Surrogate-model predictions for real and hypothetical materials:

Fe3B2 (space group Cm) / ML-r2SCAN / resistivity at 300 K: 29.6 μΩ cm
CeSb₂S (space group Cmcm) / ML-r2SCAN / resistivity at 300 K: 33.2 μΩ cm
Hf₃Ti₂C₄Se (space group Immm) / ML-r2SCAN / resistivity at 300 K: 27.3 μΩ cm
Hf₄Mn₂Zn₃Co₁₃Pd₂ (space group C2/m) / ML-r2SCAN / resistivity at 300 K: 51 μΩ cm
As (space group Cccm) / ML-r2SCAN / resistivity at 300 K: 24.6 μΩ cm
Dy2Ir2Pb (space group Pc) / ML-r2SCAN / resistivity at 300 K: 71 μΩ cm
ScRh4Sn3 (space group I4/mmm) / ML-r2SCAN / resistivity at 300 K: 22.2 μΩ cm
sigma-phase Nb₂Pt / ML-PBEsol / resistivity at 300 K: 118 μΩ cm
Sc₂VTe₅ (space group P3̄m1) / ML-r2SCAN / resistivity at 300 K: 117 μΩ cm
FePdSb (space group P2₁/m) / ML-PBEsol / resistivity at 300 K: 49 μΩ cm
Y2Pb3Al5 (space group Cmc21) / ML-r2SCAN / resistivity at 300 K: 49 μΩ cm
Zr₃Tl₂B₄ (space group P3̄m1) / ML-r2SCAN / resistivity at 300 K: 22.1 μΩ cm
TaMn2Nb3B4 (space group P42) / ML-PBEsol+SOC / resistivity at 300 K: 44.3 μΩ cm
ZrGaTe₂Pd₁₅ (space group Cmmm) / ML-r2SCAN / resistivity at 300 K: 37.6 μΩ cm
MgRh (space group Pm3̄m) / ML-r2SCAN / resistivity at 300 K: 4.25 μΩ cm
Zr₃MoN₅ (space group Pnma) / ML-PBEsol / resistivity at 300 K: 110 μΩ cm